Estimates for ideal, clean interfaces

estimated r2SCAN+rVV10 predicts that hexagonal AgCoO2(10-10) with a cubic KMgF3(110) overlayer has a work of interfacial separation of 0.62 J/m².

estimated r2SCAN+rVV10 gives R-3m RbDyO2(0001) on Pnma SrZrO3(010) a work of interfacial separation of 0.35 J/m².

estimated r2SCAN+rVV10 gives monoclinic MgWO4(110) with a L12-ordered CuAu3(111) overlayer (remark: this method failed a lab check: work of separation) a work of interfacial separation of 0.61 J/m².

estimated r2SCAN+rVV10 predicts that tetragonal BiOI(001) with a cubic GaAs(100) overlayer has a work of interfacial separation of 0.34 J/m².

estimated r2SCAN+rVV10 gives hexagonal Al5C3N(0001) with a hexagonal Be(0001) overlayer (remark: this method failed a lab check: work of separation) a work of interfacial separation of 1.23 J/m².

estimated r2SCAN+rVV10 gives orthorhombic LaInO3(110) with a L12 PaIr3(111) overlayer (remark: this method failed a lab check: work of separation) a work of interfacial separation of 2.75 J/m².

estimated r2SCAN+rVV10 predicts that trigonal MgI2(0001) with a trigonal SrZn2P2(0001) overlayer has a work of interfacial separation of 0.32 J/m².

estimated r2SCAN+rVV10 gives 4H SiC(0001)B with a hexagonal GaN(0001)B overlayer a work of interfacial separation of 3.98 J/m².

estimated r2SCAN+rVV10 gives hexagonal AuSn(0001) with a bcc Cr(100) overlayer a work of interfacial separation of 3.01 J/m².

estimated r2SCAN+rVV10 predicts that rhombohedral Ni3C(10-14) with an α-W(110) overlayer has a work of interfacial separation of 5.02 J/m².

estimated r2SCAN+rVV10 gives tetragonal WSi2(001) with a cubic Ir(110) overlayer a work of interfacial separation of 5.17 J/m².

estimated r2SCAN+rVV10 gives cubic LaCd(110) with a tetragonal Zr5Te4(100) overlayer a work of interfacial separation of 1.12 J/m².